A fitted model's guesses for real and hypothetical materials (not first-principles results)

At the ML-r2SCAN level, CaSeON<sub>2</sub> (P1) shows a hole eff. mass of 2.33 m_e. According to ML-r²SCAN+rVV10, Cs<sub>2</sub>LiI<sub>3</sub> (Immm) has a hole eff. mass of 1.91 m_e. According to ML-r2SCAN, Rb5AgHg3Br12 (R3m) has a hole eff. mass of 1.78 m_e. At the ML-r2SCAN level, LiInN (C2/c) shows a hole eff. mass of 0.70 m_e. At the ML-r²SCAN+rVV10 level, yttrium(III) telluride (Y<sub>2</sub>Te<sub>3</sub>) (Pnma) shows a hole eff. mass of 0.49 m_e. According to ML-r²SCAN+rVV10, Ca<sub>2</sub>LaScTe<sub>6</sub>Au<sub>2</sub> (P2<sub>1</sub>/m) has a hole eff. mass of 0.41 m_e. At the ML-r2SCAN level, rhombohedral RbCaMgAgF6 (R3) shows a hole eff. mass of 22.7 m_e. At the ML-r2SCAN level, La4Cr2GaN9 (Pmc21) shows a hole eff. mass of 2.74 m_e. At the ML-r²SCAN+U level, EuFeTeMo<sub>3</sub>O<sub>14</sub> (Pnma) shows a hole eff. mass of 13.1 m_e. According to ML-r2SCAN, ordered Cd<sub>0.5</sub>Zn<sub>0.5</sub>S<sub>2</sub>C<sub>2</sub>N<sub>2</sub> (I-4) has a hole eff. mass of 8.6 m_e. At the ML-r2SCAN level, ScNb<sub>3</sub>VBi<sub>3</sub>O<sub>16</sub> (P-1) shows a hole eff. mass of 2.90 m_e. At the ML-r²SCAN+rVV10 level, BiZn3O3F5 (P2/m) shows a hole eff. mass of 2.93 m_e. According to ML-r²SCAN+rVV10, Rb<sub>2</sub>LiZn<sub>2</sub>H<sub>5</sub>C<sub>4</sub>O<sub>14</sub> (P2<sub>1</sub>/c) has a hole eff. mass of 12.6 m_e. According to ML-r²SCAN+rVV10, MgBe<sub>25</sub>Te<sub>26</sub> (P3) has a hole eff. mass of 0.53 m_e. At the ML-r²SCAN+rVV10 level, Na2PbUSe4 (P2/m) shows a hole eff. mass of 1.43 m_e. At the ML-r²SCAN+rVV10 level, chromium(III) arsenite (CrAsO<sub>3</sub>) (Pnma) shows a hole eff. mass of 2.03 m_e.